Estimated by a model fitted to DFT

surrogate HSE06 predicts that Sc migration by the interstitial mechanism in GaN (space group P63mc) (wurtzite, charge +3) has a diffusion barrier of 1.61 eV.